At the ML-r2SCAN meta-GGA level, YTl3O3 in No. 176 (calculated at 300 K) shows an isotopically pure lattice thermal conductivity of 1.38 W/mK.
At the ML-r²SCAN+rVV10 level, Ag2KAsSe4 in No. 23 shows a modulus of elasticity in shear of 10.0 GPa.